{"formula": "Ba3SeO4Br2", "sg": "Amm2", "xc": "ML-DFT-HSE06", "predicted minimum vertical gap between the valence and conduction bands [eV]": 5.18}
{"formula": "Zn3Cu2Zr", "sg": "P6_3/mmc", "xc": "ML-DFT-r2SCAN", "D(EF) [per eV per atom]": 0.388}